According to ML-r2SCAN meta-GGA, SnCs2SeS2 in C2/m has an electron DOS mass m_de of 0.57 m₀.
According to ML-r²SCAN+rVV10, C4H5ZnN2S4P in P21/c has an electron DOS mass m_de of 6.1 m₀.
According to ML-r²SCAN+U, CsMoO5PCl in R3 has an electron DOS mass m_de of 10.6 m₀.
At the ML-r²SCAN+U+rVV10 level, HgSnI2 in R-3m shows an electron DOS mass m_de of 0.51 m₀.
According to ML-r2SCAN meta-GGA, Na3B3O7H2 in Pnma has an electron DOS mass m_de of 0.59 m₀.
According to ML-r²SCAN+rVV10, NpCs2I4Te2 in C2/m has an electron DOS mass m_de of 6.2 m₀.
At the ML-r²SCAN+rVV10 level, Cs2NpI4Cl2 in C2/m shows an electron DOS mass m_de of 11.0 m₀.
According to ML-r²SCAN+rVV10, AgLaBaS3 in P21/m has an electron DOS mass m_de of 0.67 m₀.